Rough figures, taken from calculations and perturbed at random

{"formula": "β-Ga2O3", "case": "Hf on Ga's site next to Ti on Ga's site", "xc": "approximate HSE06", "binding energy (positive if they attract) (Hf_Ga(+1) + Ti_Ga(0) → Hf_Ga–Ti_Ga(+1)) [eV]": 0.08}
{"formula": "wurtzite GaN", "case": "Ge at a site normally held by Ga and an extra N atom between lattice sites side by side", "xc": "approximate HSE06", "binding energy for Ge_Ga(+1) + N_i(+1) → Ge_Ga–N_i(+2) [eV]": -0.94}
{"formula": "monoclinic HfO2", "case": "first-neighbour pair formed by In on the Hf sublattice and one Sn atom in place of a host Hf atom", "xc": "approximate HSE06", "binding energy (positive if they attract) (In_Hf(-1) + Sn_Hf(0) → In_Hf–Sn_Hf(-1)) [eV]": 0.27}
{"formula": "wurtzite AlN", "case": "O on the N sublattice next to a vacant N site", "xc": "approximate HSE06", "remark": "O_N–v_N(+4) may not be converged", "binding energy when E_F lies at the valence band's top [eV]": -1.44}
{"formula": "zinc-blende GaAs", "sg": "F-43m", "case": "vacancy of Ga next to interstitial Li", "xc": "approximate HSE06", "remark": "the atom fills the vacancy; v_Ga can rearrange into a lower defect", "equilibrium binding energy at mid-gap [eV]": 1.83}
{"formula": "theta-Al2O3", "case": "one Ga atom in place of a host Al atom immediately neighbouring F substituting for O", "xc": "approximate HSE06", "binding energy (Fermi level at the conduction band's bottom) [eV]": 1.85}
{"formula": "HfZrO4", "sg": "Pc", "case": "Si on Hf's site next to a vacancy of O, an ordered alloy", "xc": "approximate HSE06", "equilibrium binding energy at the host's own trapped hole's level [eV]": 0.23}
{"formula": "silicon", "case": "Bi at a site normally held by Si and the Pt-on-Si substitution side by side", "xc": "approximate HSE06", "complex binding energy for total charge +1 [eV]": 0.02}
{"formula": "bixbyite In2O3", "case": "C occupying one O site and an interstitial H atom side by side", "xc": "approximate HSE06", "charge-conserving binding energy for C_O(+2) + H_i(+1) + 4 e⁻ → C_O–H_i(-1) [eV]": 0.96}
{"formula": "C", "sg": "Fd-3m", "case": "Al_C-B_C pair", "xc": "approximate HSE06", "binding energy of the neutral pair [eV]": 2.68}
{"formula": "zinc-blende GaP", "case": "nearest-neighbor pair of a Ga vacancy and O substituting for P", "xc": "approximate HSE06", "remark": "v_Ga can rearrange into a lower defect", "association energy for O_P(+1) + v_Ga(-2) → O_P–v_Ga(-1) [eV]": 2.27}
{"formula": "A-La2O3", "case": "N occupying one O site as a nearest neighbour of substitutional Hf on the La site", "xc": "approximate HSE06", "binding energy (positive if they attract) (Hf_La(+1) + N_O(-1) → Hf_La–N_O(0)) [eV]": 0.82}
{"formula": "crystalline InGaZnO4, with Ga and Zn ordered in rows", "case": "Zn on Ga's site next to a vacancy of Ga", "xc": "approximate HSE06", "remark": "the host may rearrange around Zn_Ga–v_Ga(0); the host may rearrange around v_Ga(0); v_Ga can rearrange into a lower defect", "binding energy for Zn_Ga(0) + v_Ga(0) → Zn_Ga–v_Ga(0) [eV]": 1.73}
{"formula": "α-quartz SiO2", "case": "complex of a N_O substitution and substitutional N on the O sublattice", "xc": "approximate HSE06", "remark": "the host may rearrange around N_O–N_O(+2)", "binding energy (positive if they attract) (N_O(+1) + N_O(+1) → N_O–N_O(+2)) [eV]": 1.89}
{"formula": "bulk 2H-MoS2", "case": "H interstitial paired with the Cl_S substitutional defect at nearest-neighbour distance", "xc": "approximate HSE06", "binding energy with the Fermi level at mid-gap [eV]": -0.26}
{"formula": "zinc-blende SiGe", "case": "nearest-neighbour pair of a vacant Si site and a single Sb atom replacing Si, an ordered alloy", "xc": "approximate HSE06", "remark": "Sb_Si–v_Si(0) can rearrange into a lower defect; Sb_Si–v_Si can rearrange into a lower defect", "neutral-state association energy [eV]": 0.48}